Estimated by a model fitted to DFT

When an AlTaO4(001)/MgBr2(0001) stack is calculated with ML-r2SCAN+rVV10, the work of separation W_sep is 0.2 J/m2.

We ran ML-r2SCAN+rVV10 on a TaB2(10-12)/LaRh(010) stack and found that its work of separation W_sep is 2.6 J/m2.

When a RuAl(111)/TaB2(10-12) stack is calculated with ML-r2SCAN+rVV10, the work of separation W_sep is 4.8 J/m2.

When a TaRu(101)/NiAs(10-10) stack is calculated with ML-r2SCAN+rVV10, the work of separation W_sep is 3.2 J/m2.

We ran ML-r2SCAN+rVV10 on a KZnF3(110)/GaP(110) stack and found that its work of separation W_sep is 0.9 J/m2.

We ran ML-r2SCAN+rVV10 on a Ti3AlC(111)/Mg3NF3(100) stack (remark: this method failed a lab check: work of separation) and found that its work of separation W_sep is 1.3 J/m2.

We ran ML-r2SCAN+rVV10 on a HfIr3(110)/YRh2(110) stack and found that its work of separation W_sep is 5.4 J/m2.

We ran ML-r2SCAN+rVV10 on the Ca(111)–Co-terminated CoSi(111) (FeSi structure) interface (remark: this method has passed no lab check, and failed one on pairs that react) and found that its work of separation W_sep is 2.3 J/m2.

When P21/m HfTe3(001) on Pbam Bi2Al4O9(100) is calculated with ML-r2SCAN+rVV10 (remark: this method failed a lab check: work of separation), the work of separation W_sep is 0.3 J/m2.

We ran ML-r2SCAN+rVV10 on a fcc Co(110)/Cu6Sn5(001) stack and found that its work of separation W_sep is 3.1 J/m2.

We ran ML-r2SCAN+rVV10 on an Y2C(10-14)/HfB12(110) stack and found that its work of separation W_sep is 3.7 J/m2.

We ran ML-r2SCAN+rVV10 on a Ta(110)/TiIr3(110) stack and found that its work of separation W_sep is 6.4 J/m2.